{"compound": "junction between NaNbO₃ and AgTa₀.₂₅Sb₀.₇₅O₃, (001) orientation, at the in-plane lattice constant of La₀.₅Y₀.₅AlO₃", "method": "an ML model of a dielectric-dependent hybrid with spin–orbit coupling", "remark": "this method failed a lab check", "Ec(AgTa₀.₂₅Sb₀.₇₅O₃) - Ec(NaNbO₃) [eV]": -0.39}
{"compound": "Sr₄Ba₅", "space_group": "I4/mmm, No. 139", "system": "(411) surface plane", "method": "ML-r2SCAN meta-GGA", "specific surface energy [J/m²]": 0.34}
{"compound": "W(110) on NaCl(110) (rock salt structure)", "method": "ML-r2SCAN+rVV10", "remark": "this method failed a lab check", "ideal work of separation [J/m²]": 0.63}
{"compound": "orthorhombic BiVO₄(010)/ZrGeO₄(001)", "method": "ML-r2SCAN+rVV10 with HSE06 band edges", "Ev(BiVO₄) - Ev(ZrGeO₄) [eV]": 0.60}
{"compound": "NbCrO₄", "space_group": "C2/m, No. 12", "system": "(311̄) surface plane", "method": "ML-r2SCAN+rVV10", "specific surface energy [J/m²]": 1.22}
{"compound": "AlGaAs₂(100) [zincblende (110)]/Ba₃MgNb₂O₉(011̄1)", "method": "ML-r2SCAN+rVV10 with HSE06 band edges", "Ev(AlGaAs₂) - Ev(Ba₃MgNb₂O₉) [eV]": 3.05}
{"compound": "ordered Hg₀.₅Cd₀.₅S", "space_group": "R3m, No. 160", "system": "native Hg interstitial, Δμ at the growth limit of lowest defect ΔHf", "method": "ML-r2SCAN+rVV10 with HSE06 band edges", "remark": "further charges may be stable", "formation energy for EF in the middle of the band gap [eV]": 0.85}
{"compound": "C₃₄H₄₂Cl₂I₂", "space_group": "P1̄, No. 2", "method": "ML-r2SCAN+rVV10", "estimated band gap [eV]": 3.08}
{"compound": "tetragonal YSi₂(001)/SrMg₂Bi₂(0001) interface", "method": "ML-r2SCAN+rVV10 with HSE06 band edges", "remark": "this method failed a lab check", "electron injection barrier [eV]": 0.87}
{"compound": "melt-quenched amorphous Mg–Sn–S (22 at.% Mg, 5 at.% Sn and 73 at.% S)", "method": "ML-r2SCAN with HSE06's shift", "remark": "a learned potential made the glass; this method failed a lab check", "estimated Tauc band gap [eV]": 2.24}
{"compound": "Cr(110)/GdTaO₄(010) interface", "method": "ML-r2SCAN+rVV10 with HSE06 band edges", "remark": "this method failed a lab check; 4f levels left out", "electron injection barrier [eV]": 1.09}
{"compound": "TiO(201̄)/LiF(100) interface", "method": "ML-r2SCAN+rVV10 with HSE06 band edges", "remark": "this method failed a lab check", "electron injection barrier [eV]": 4.13}